# Predictions of a model fitted to DFT (not calculations)

ML-RPBE gives Pr₄In₅Si₅Ru₆(011) [Ibam] a ΔE_H (RPBE) of -0.6 eV. an ML model of the study of adsorption in HSE06+D4 (starting from r2SCAN's structures) gives Bi₂OS₂(001) [P4/nmm] an adsorption energy E_ads of CO calculated using HSE06 with the D4 dispersion correction of -0.2 eV. ML-RPBE gives Ru₄Ag₅(301) [I4/mmm] a ΔE_H (RPBE) of -0.3 eV. an ML model of the study of adsorption in HSE06 (starting from r2SCAN+rVV10's structures) predicts that the (11-20) surface of Cd4ZnTe5 [R3m] has a S adsorption energy (HSE06) of 0.7 eV.